# A fitted model's guesses for possibly hypothetical materials (not first-principles results)

Crystal & Symmetry & Functional & Remark & Result \\
\hline
HfV$_2$O$_6$ & C2/m & ML-r²SCAN+U & - & distance to the next valence band of its spin 0.07 eV \\
a-Si$_{0.48}$Al$_{0.37}$Ca$_{0.15}$O$_{1.67}$ & - & ML-r²SCAN with HSE06's shift & a learned potential made the glass; this method failed a lab check & refractive index at 633 nm 1.57 \\